1. Bi₂CuIn [#166]: ML-r2SCAN+rVV10 ρ0 × λ 10.3 ×10⁻¹⁶ Ω m²
2. OsScSi₃ [#65]: ML-r²SCAN ρ0 × λ 18.3 ×10⁻¹⁶ Ω m²